glassy Hf0.9Sc0.1O1.95 by ML-r2SCAN (remark: a learned potential made the glass) → total dielectric constant (electronic + ionic) 19.3
PWO (I4_1/a), (100) face by ML-r²SCAN+rVV10 → ionization potential (IP) 7.20 eV